Estimates, from a fitted model

Columns: ML-estimated unit-cell parameter a [Å]; ML-estimated Young's modulus [GPa]; ML-estimated volume per atom [Å³]
Sn3.6Si0.4P2.65 (#166): 6.95 77 23.7
intermetallic Co0.13Cu0.87Pt3 (#221): 4.021 210 14.21
LiAg2Au (Fm-3m): 5.527 75 15.89
tantalum niobium silicide Ta4.5Nb0.5Si3 (#140): 7.11 320 15.71
molybdenum gold aluminum carbide Mo2Au1.4Al0.6C (#194): 3.418 200 14.12
intermetallic PtInCu4 (#216): 6.54 130 13.61
zinc tin copper oxide ZnSn2CuO6 (#148): 5.345 170 11.34
titanium zirconium telluride Ti0.42Zr0.58Te2 (#164): 3.911 48 28.4
tin chloride SnCl3 (#148): 8.02 16 29.3
magnesium titanium germanide Mg10TiGe12 (#217): 9.62 79 19.62
barium sodium manganese nitride Ba3NaMnN3 (#148): 9.42 55 22.0
Mn3Cu0.29Ag0.71N0.91 (Pm-3m): 3.995 200 12.85
Br3IrSe6 (#167): 14.14 28 27.1
ZrSnRh2 (I4/mmm): 5.965 200 16.53
NaGd0.72Co0.08Yb0.18Er0.02F4 (#174): 7.42 78 12.96
scandium titanium antimonide Sc3TiSb5 (#193): 8.49 120 22.4
Ce3SO (#221): 4.534 100 22.6
nickel ruthenium boride Ni0.37Ru1.63B (#140): 6.67 310 10.66